Machine-learning estimates, not calculations

the Pt(111)–Sc-terminated ScB2(11−21) (aluminium diboride type) interface was studied in estimated r2SCAN+rVV10 (remark: this method has passed no lab check, and failed one on pairs that react), where its reversible work per unit area to separate the interface into two free surfaces equals 4.11 J m⁻².
YPd3(111) covered by FePt(001) was studied in estimated r2SCAN+rVV10, where its work per unit area to separate the interface into two free surfaces equals 3.33 J m⁻².
Within estimated r2SCAN+rVV10, Fm-3m Co2MnGa(100) on P4/mbm Ta3B2(100) is found to have a work per unit area to separate the interface into two free surfaces of 5.39 J m⁻².
Within estimated r2SCAN+rVV10, P(010) covered by CuSe2(101) (remark: this method failed a lab check: work of separation) is found to have a work per unit area to separate the interface into two free surfaces of 0.3 J m⁻².